Machine-learning estimates for possibly hypothetical materials (not first-principles results).

crystal	symmetry	case	method	ionization potential (IP) [eV]
NaGa3O2F6	P-3m1	(0001) surface	ML-r²SCAN+D4	7.51
(010)-oriented K3As3Se4S2 surface	Cmcm	-	ML-r²SCAN+rVV10	4.40
(102)-oriented ZnAl2SnAs4 surface	I-42m	-	ML-r²SCAN+rVV10	5.33
LiBeAs	F-43m	(331) surface	ML-r2SCAN	3.94
(110)-oriented calcium pyrovanadate surface	C2/m	-	ML-r²SCAN+rVV10	6.98
(101)-oriented B4AsP3 surface	I-42m	-	ML-r²SCAN+rVV10	5.41
(101)-oriented Ca11AlB3P12 surface	P1	-	ML-r²SCAN+rVV10	3.85
Al2MoO6	P42/mnm	(110) surface	ML-r2SCAN	7.61